Estimates for ideal, clean interfaces

surrogate r2SCAN+rVV10 run on tin(100) deposited on Sr-terminated strontium hafnate (010) (remark: this method failed a lab check: a work of adhesion's change between two substrates) finished: work of interfacial separation per unit area = 0.71 J m⁻²
surrogate r2SCAN+rVV10 run on F-43m GaSb(100) on Pm-3m RbCaF3(110) finished: interface separation energy = 0.48 J m⁻²
surrogate r2SCAN+rVV10 run on P63/mmc V2AlC(0001) on Fm-3m K2Te(111) (remark: this method failed a lab check: work of separation) finished: interface separation energy = 1.03 J m⁻²
surrogate r2SCAN+rVV10 run on Pnma SrCaGe(001) on F-43m InP(111)A finished: interface separation energy = 1.32 J m⁻²
surrogate r2SCAN+rVV10 run on tetragonal BaNb4O6(001) on top of cubic potassium hexachloroplatinate (100) (remark: this method failed a lab check: work of separation) finished: interface separation energy = 0.95 J m⁻²
surrogate r2SCAN+rVV10 run on cubic zinc aluminate (111) on top of α-SnWO4(010) finished: interface separation energy = 2.38 J m⁻²
surrogate r2SCAN+rVV10 run on MAX-phase Ti2GaN(0001) on top of tetragonal titanium trialuminide (001) finished: interface separation energy = 4.55 J m⁻²
surrogate r2SCAN+rVV10 run on monoclinic Ta6S(001) on top of trigonal magnesium bromide (0001) (remark: this method failed a lab check: work of separation) finished: interface separation energy = 0.41 J m⁻²
surrogate r2SCAN+rVV10 run on fcc gold(111) on top of orthorhombic hafnium pentatelluride (021) finished: interface separation energy = 0.92 J m⁻²
surrogate r2SCAN+rVV10 run on fcc platinum(100) on top of tetragonal potassium tetrachloroplatinate (001) (remark: this method failed a lab check: work of separation) finished: interface separation energy = 0.33 J m⁻²
surrogate r2SCAN+rVV10 run on orthorhombic ditungsten carbide (010) on top of bcc molybdenum(110) finished: interface separation energy = 5.54 J m⁻²
surrogate r2SCAN+rVV10 run on MoSi2-type TaNi2(001) on top of cubic ZrIr3(110) finished: interface separation energy = 5.09 J m⁻²
surrogate r2SCAN+rVV10 run on Pm-3m LaSn3(100) on Pm-3n Mo3Si(110) finished: interface separation energy = 3.38 J m⁻²
surrogate r2SCAN+rVV10 run on cubic MgAu(100) on top of cubic lanthanum monotelluride (100) finished: interface separation energy = 1.64 J m⁻²
surrogate r2SCAN+rVV10 run on lithium(110) deposited on tetragonal zirconia-structured zirconia(001) (remark: this method failed a lab check: a work of adhesion's change between two substrates) finished: work of interfacial separation per unit area = 1.42 J m⁻²
surrogate r2SCAN+rVV10 run on tetragonal titanium hydride (101) on top of rock-salt potassium fluoride (100) (remark: this method failed a lab check: work of separation) finished: interface separation energy = 0.29 J m⁻²
surrogate r2SCAN+rVV10 run on tetragonal TaMoN(001) on top of titanium disilicide (001) (Cmcm) finished: interface separation energy = 1.78 J m⁻²
surrogate r2SCAN+rVV10 run on Pnma NiSi(001) on Fm-3m PmPo(100) finished: interface separation energy = 1.67 J m⁻²
surrogate r2SCAN+rVV10 run on hexagonal tantalum disulfide (0001) on top of β-TeO3(11-20) (remark: this method failed a lab check: work of separation) finished: interface separation energy = 1.02 J m⁻²
surrogate r2SCAN+rVV10 run on cubic TbHg(111) on top of fcc rhodium(111) finished: interface separation energy = 3.77 J m⁻²
surrogate r2SCAN+rVV10 run on orthorhombic Cu3Sn(001) on top of C15 NdMg2(111) finished: interface separation energy = 2.15 J m⁻²
surrogate r2SCAN+rVV10 run on orthorhombic CaTi2O4(001) on top of orthorhombic dicalcium silicide (001) (remark: this method failed a lab check: work of separation) finished: interface separation energy = 1.26 J m⁻²
surrogate r2SCAN+rVV10 run on tetragonal tungsten monoboride (001) on top of orthorhombic trinickel boride (010) finished: interface separation energy = 5.51 J m⁻²
surrogate r2SCAN+rVV10 run on P-31m Ta2N(0001) on R-3m MgB9N(0001) (remark: this method failed a lab check: work of separation) finished: interface separation energy = 4.33 J m⁻²